Surrogate-model predictions

ML-predicted r2SCAN+rVV10 run on cubic C(110)/orthorhombic InOF(101) interface finished: separation work = 1.94 J m⁻²
ML-predicted r2SCAN+rVV10 run on cubic Mo3Si(111)/tetragonal TaAs(001) interface finished: separation work = 4.98 J m⁻²